Output of a DFT surrogate:

We ran ML-r²SCAN on triclinic SnC5ONH4SCl (space group P-1) and found that its orientation-averaged linear expansion coefficient α(300 K) is 23.7 ppm/K.
We ran ML-r2SCAN, quasi-harmonic to first order on rhombohedral Ca3Ge9B36C (space group R3m) and found that its r²SCAN orientation-averaged coefficient of linear thermal expansion at 300 K is 4.1 ppm/K.
We ran ML-r2SCAN, quasi-harmonic to first order on K3NbO4 (space group I-42m) and found that its r²SCAN orientation-averaged coefficient of linear thermal expansion at 300 K is 17.4 ppm/K.
When SrSc4In3Ga (space group P-62m) is calculated with ML-r2SCAN, quasi-harmonic to first order, the r²SCAN orientation-averaged coefficient of linear thermal expansion at 300 K is 13.1 ppm/K.
We ran ML-r2SCAN, quasi-harmonic to first order on RhZn2 (space group P6/mmm) and found that its r²SCAN orientation-averaged coefficient of linear thermal expansion at 300 K is 13.0 ppm/K.
We ran ML-r2SCAN, quasi-harmonic to first order on tetragonal ScCoGe5N2 (space group I4mm) and found that its r²SCAN orientation-averaged coefficient of linear thermal expansion at 300 K is 8.6 ppm/K.
We ran ML-r2SCAN, quasi-harmonic to first order on cubic BiAsO4 (space group P2_13) and found that its r²SCAN orientation-averaged coefficient of linear thermal expansion at 300 K is 13.1 ppm/K.
We ran ML-r²SCAN on tetragonal PrAlO3 (space group I-4c2) and found that its orientation-averaged linear expansion coefficient α(300 K) is 8.0 ppm/K.
When tetragonal ZrTiC (space group I4_1md) is calculated with ML-r2SCAN, quasi-harmonic to first order, the r²SCAN orientation-averaged coefficient of linear thermal expansion at 300 K is 4.9 ppm/K.
We ran ML-r2SCAN, quasi-harmonic to first order on monoclinic ThZnZr3N6 (space group P2_1/m) and found that its r²SCAN orientation-averaged coefficient of linear thermal expansion at 300 K is 8.7 ppm/K.
When tetragonal Zr3SiO8 (space group I-42m) is calculated with ML-r2SCAN, quasi-harmonic to first order, the r²SCAN orientation-averaged coefficient of linear thermal expansion at 300 K is 6.4 ppm/K.
We ran ML-r2SCAN, quasi-harmonic to first order on triclinic Rb6Pr2V3Cu3SeO14 (space group P-1) and found that its r²SCAN orientation-averaged coefficient of linear thermal expansion at 300 K is 15.8 ppm/K.
When cubic Ru7NiSi16 (space group Fm-3m) is calculated with ML-r2SCAN, quasi-harmonic to first order, the r²SCAN orientation-averaged coefficient of linear thermal expansion at 300 K is 7.5 ppm/K.
We ran ML-r2SCAN+rVV10, quasi-harmonic to first order on tetragonal ZnIn2SiAs4 (space group I-42m) and found that its r²SCAN orientation-averaged coefficient of linear thermal expansion at 300 K is 5.9 ppm/K.
We ran ML-r²SCAN on BH2NO (space group Pm) and found that its orientation-averaged linear expansion coefficient α(300 K) is 12.7 ppm/K.
We ran ML-r2SCAN, quasi-harmonic to first order on cubic Y4C3 (space group I-43d) and found that its r²SCAN orientation-averaged coefficient of linear thermal expansion at 300 K is 9.9 ppm/K.
We ran ML-r²SCAN on orthorhombic V2Ag3 (space group Cmcm) and found that its orientation-averaged linear expansion coefficient α(300 K) is 16.0 ppm/K.
When orthorhombic K2BO2(OH) (space group Pnma) is calculated with ML-r2SCAN, quasi-harmonic to first order, the r²SCAN orientation-averaged coefficient of linear thermal expansion at 300 K is 25.3 ppm/K.
We ran ML-r²SCAN on cubic CuSiRu (space group Fm-3m) and found that its orientation-averaged linear expansion coefficient α(300 K) is 9.8 ppm/K.
We ran ML-r2SCAN, quasi-harmonic to first order on hexagonal Zr5CuGe3 (space group P6_3/mcm) and found that its r²SCAN orientation-averaged coefficient of linear thermal expansion at 300 K is 9.0 ppm/K.
We ran ML-r²SCAN on tetragonal LaRhC (space group P4_2/mmc) and found that its orientation-averaged linear expansion coefficient α(300 K) is 6.0 ppm/K.
When rhombohedral CaCo2CP (space group R-3) is calculated with ML-r2SCAN, quasi-harmonic to first order, the r²SCAN orientation-averaged coefficient of linear thermal expansion at 300 K is 9.2 ppm/K.
When tetragonal Fe5SiAl2 (space group I4/mcm) is calculated with ML-r²SCAN, the orientation-averaged linear expansion coefficient α(300 K) is 11.7 ppm/K.
When cubic La7GaBPt42 (space group Pm-3m) is calculated with ML-r2SCAN, quasi-harmonic to first order, the r²SCAN orientation-averaged coefficient of linear thermal expansion at 300 K is 9.6 ppm/K.